crystal	symmetry	theory	Pugh's ductility index (B/G)
Mn3Cu4Ni2Bi3Te4Se8	P1	ML-DFT (r2SCAN)	2.68